formula	space group	theory	result
Ag2CuF7	C2/c, monoclinic	ML-r2SCAN and HSE06	electronic contribution to the dielectric constant 5.63
LiNp2S4(1 2 -2)	P2_1/m, monoclinic	ML-DFT-r2SCAN	work function Φ 4.43 eV